{"compound": "GaAsSe4", "space_group": "I222", "method": "ML-r²SCAN", "Eg (r2SCAN, no SOC) [eV]": 1.0}
{"compound": "Cs2KSiF7", "space_group": "Cmmm", "method": "ML-r²SCAN", "hole DOS effective mass [m₀]": 15}